Estimates, from a fitted model

Columns: ML-estimated band gap [electron volts]; ML-estimated bulk modulus [gigapascals]; ML-estimated heat conductivity [W/(m K)]
AgCd1.5Zn0.5GaSe4: 1.58 53 1.01
LiAsF5.7Cl0.3: 6.42 16.4 2.22
Sr1.8Ca0.2Zn3As2O2: 1.56 70 1.94
Sc4Si3S6O6: 3.39 90 4.13
Rb1.29Cs0.71Mo3Se3O16: 3.08 36.9 1.36
Mo0.95W0.05Mn2P12: 0.20 142 11.3
AlAsSe4: 1.82 19.0 1.68
CoFeO2: 2.52 164 7.6
Pb0.48Sn0.52Se: 0.23 48.3 0.94
Hg3AsO0.02S3.98Cl (P6_3mc): 2.44 34.3 0.454
SnCdRb2S4: 2.86 21.5 1.01
YPrS3: 2.28 78 1.55
MnRbCl3 (P6_3/mmc): 5.23 21.4 1.08
Sc2BaTe4: 0.99 41.8 1.13
Ba1.88Sr0.12Zn0.2B2S5.2: 3.45 33.4 1.00
TiH3NO5: 3.86 26.4 1.63
AgAu3O2: 1.75 76 2.42
SGe2: 1.03 34.2 4.50
BaAg2SnSe2S2: 1.59 35.3 0.478
CeTlAg2S3: 1.49 41.7 0.51
GaSe0.85S0.15: 2.18 34.4 8.8
Sr2CoAg2(TeO)2: 1.35 58 1.21
CrSbTe3: 0.08 34.7 1.07
Li2Zn2Se3: 2.99 47.6 2.76